These calculated values have been blurred a little, so none is exact.

Here the transition level above valence band (+2/+1) for the vacancy–sulfur complex (v_N–S_N) in cubic boron nitride (remark: S_N–v_N can rearrange into a lower defect) is given by approximate PBE0 as about 3.67 eV.
Approximate r2SCAN+rVV10 predicts the work of separation for a film of Ag(001) on Ta-terminated 211 MAX-type Ta2AlC(0001) to be about 3.38 J/m².
For reference, the approximate r2SCAN+rVV10 with HSE06 band edges conduction offset (film less substrate) for F-43m InAs(110) on R-3c AlF3(11-20) is -3.9 eV.
We report the approximate r2SCAN+rVV10 with HSE06 band edges electron barrier from the lower sheet into the upper for PtTeS/WS2 bilayer as about -1.29 eV.
For the binding energy (positive if they attract) (Fermi level at the conduction band's bottom) of the fluorine–fluorine complex (F_i–F_O) in InGaZnO4 (IGZO) (No. 10, ordered alloy) (remark: F_i can rearrange into a lower defect), approximate HSE06 hybrid DFT yields 1.20 eV.
